Estimated by a model fitted to DFT

Formula & Theory & Remark & Work of separation [J/m²] \\
\hline
ScAlN2(100) [wurtzite (11-20)] deposited on MgAl2O4(111) & ML-r2SCAN+rVV10 & - & 3.1 \\
fcc Co(111) deposited on Mg(0001) & ML-r2SCAN+rVV10 & - & 2.7 \\
YGe3(010) deposited on InAs(110) & ML-r2SCAN+rVV10 & this method failed a lab check: work of separation & 1.5 \\
Sn(100)/Ta2B(101) (CuAl2 structure) & ML-r2SCAN+rVV10 & this method has passed no lab check, and failed one on pairs that react & 3 \\
ZrOS(110) deposited on Co3O4(110) & ML-r2SCAN+rVV10 & - & 1.9 \\
K2SO4(100) deposited on hexagonal BN(0001) & ML-r2SCAN+rVV10 & - & 0.2 \\
Ta(110) on MoN-ended MoN(11−20) (δ-MoN structure) & ML-r2SCAN+rVV10 & this method has passed no lab check, and failed one on pairs that react & 4.9 \\
Mg(0001)/CoSi(110) (FeSi structure) & ML-r2SCAN+rVV10 & this method has passed no lab check, and failed one on pairs that react & 2 \\
tetragonal PbTiO3(210) deposited on cubic GeTe(110) & ML-r2SCAN+rVV10 & - & 0.8 \\
PrPt2(111) deposited on NbSe2(0001) & ML-r2SCAN+rVV10 & - & 1.8 \\
ScAlN2(110) [wurtzite (10-10)] deposited on CuGaTe2(110) & ML-r2SCAN+rVV10 & - & 0.9 \\
P6/mmm LaCu2(0001) on I41/a BaWO4(101) & ML-r2SCAN+rVV10 & this method failed a lab check: work of separation & 0.7 \\
Fe(110) deposited on Ta2AlC(0001) & ML-r2SCAN+rVV10 & - & 5.3 \\
Pm-3m MgAg(110) on C2/m CoGe(100) & ML-r2SCAN+rVV10 & - & 2.3 \\
ZnGa2O4(100) deposited on IrP3(100) & ML-r2SCAN+rVV10 & - & 1.9 \\
Zr5Ge3(10-10) deposited on bcc W(100) & ML-r2SCAN+rVV10 & - & 4.9 \\